Estimates for ideal, clean interfaces

Task: estimate the ML-r2SCAN+rVV10 result for InTe(100) [Fm-3m] grown on TiSe(10-10) [P6<sub>3</sub>/mmc].
Answer: work of separation W<sub>sep</sub> 0.8 J m-2

Q: What does ML-r2SCAN+rVV10 give for Ti<sub>2</sub>N(110) [P4<sub>2</sub>/mnm] grown on NdSb(100) [Fm-3m]?
A: The work of separation W<sub>sep</sub> is 2.1 J m-2.

Q: What does ML-r2SCAN+rVV10 give for Cu(100) [Fm-3m] grown on TbZn(110) [Pm-3m]?
A: The work of separation W<sub>sep</sub> is 2.8 J m-2.

Task: estimate the ML-r2SCAN+rVV10 result for GaAs(110) [F-43m] grown on SrCN<sub>2</sub>(01-12) [R-3m].
Answer: work of separation W<sub>sep</sub> 0.9 J m-2

Task: estimate the ML-r2SCAN+rVV10 result for Fm-3m YB12(111) on Fm-3m Co2MnGa(111).
Answer: work of separation W<sub>sep</sub> 5.2 J m-2

Task: estimate the ML-r2SCAN+rVV10 result for NdRhO<sub>3</sub>(100) [Pnma] grown on BeSe(100) [F-43m].
Answer: work of separation W<sub>sep</sub> 2 J m-2

Q: What does ML-r2SCAN+rVV10 give for InBi(001) [P4/nmm] grown on SiTe<sub>2</sub>(0001) [P-3m1]?
A: The work of separation W<sub>sep</sub> is 0.3 J m-2.

Q: What does ML-r2SCAN+rVV10 give for P6/mmm SrPd5(11-21) on R-3c RhF3(01-12) (remark: this method failed a lab check: work of separation)?
A: The work of separation W<sub>sep</sub> is 2.1 J m-2.